Machine-learning estimates, not calculations

crystal; symmetry; case; method; remark; result
cubic Y2O3; Ia-3; substitutional Sn on the Y site immediately neighbouring the Na-on-Y substitution; ML-estimated HSE06; shallow levels aren't counted; ε(0/-1) − E_V 0.95 eV
SiC; P63mc; vanadium migration by the interstitial mechanism, 4H, charge +1; surrogate DFT (r2SCAN); -; migration barrier 2.87 eV
HfZrO4; Pc; Al on Zr's site next to Ti on Zr's site, an ordered alloy; ML-estimated HSE06; shallow levels aren't counted; -2/-3 charge-state transition energy above the VBM 5.25 eV
diamond cubic Si; Fd-3m; Be interstitial paired with Se substituting for Si at nearest-neighbour distance; estimated HSE06; shallow levels aren't counted; ε(+2/+1) above the valence band maximum 0.56 eV
α-Al2O3; R-3c; substitutional S on the O site with Sb at a site normally held by Al as its nearest neighbour; surrogate HSE06; -; E_B (neutral) 0.67 eV
Cu2O; Pn-3m; Fe substituting for Cu with the As-on-O substitution as its nearest neighbour; estimated HSE06; -; reaction energy gain for As_O(-1) + Fe_Cu(+1) → As_O–Fe_Cu(0) 1.22 eV
polar orthorhombic HfO2; -; B on Hf's site next to Sr on Hf's site; ML-predicted HSE06; shallow levels aren't counted; transition level above valence band (0/-1) 1 eV
ZnTe; -; C_Te with a neighbouring V_Te in the -2 charge state, zinc-blende; surrogate r2SCAN; -; kinetic barrier to long-range diffusion 2.12 eV
alpha-quartz SiO2; P3221; interstitial vanadium (V, which isn't a vacancy) next to interstitial vanadium (V, which isn't a vacancy); estimated HSE06; shallow levels aren't counted; trap level Et − Ev (2+/+) 3.89 eV
C; Fd-3m; interstitial F atom next to the Be_C substitutional defect; ML-estimated HSE06; -; charge-conserving binding energy for Be_C(0) + F_i(-1) → Be_C–F_i(-1) 2.65 eV
diamond-cubic Ge; Fd-3m; nearest-neighbor pair of a carbon atom at an interstitial site and a Sb_Ge substitution; estimated HSE06; shallow levels aren't counted; position of the 0/-1 level above the VBM 0.67 eV
crystalline InGaZnO4, with Ga and Zn ordered in rows; -; complex of Li at a site normally held by Zn and one Si atom in place of a host Zn atom at nearest-neighbour separation; ML-HSE06; -; binding energy (positive if they attract) (Li_Zn(-1) + Si_Zn(+2) → Li_Zn–Si_Zn(+1)) 0.87 eV